Surrogate-model predictions

## TiSe (10-10)/SrTe (100) interface
ML-r²SCAN+rVV10 results
remark: this method failed a lab check: work of separation
work of separation: 0.32 J/m²

## ScPt3 (111)/fcc Co (100) interface
ML-r²SCAN+rVV10 results
work of separation: 4.08 J/m²

## Pt2Si (112)/ThO2 (111) interface
ML-r²SCAN+rVV10 results
remark: this method failed a lab check: work of separation
work of separation: 1.01 J/m²

## CaF2 (110)/SrMnO3 (110) interface
ML-r²SCAN+rVV10 results
work of separation: 0.98 J/m²